Surrogate-model predictions for real and hypothetical materials (not first-principles results).

ZnTe/MgTe0.75Se0.25 (substrate: ZnTe(001)) by ML-HSE06+SOC (remark: this method failed a lab check) => VBO (ZnTe relative to MgSe0.25Te0.75) 0.72 eV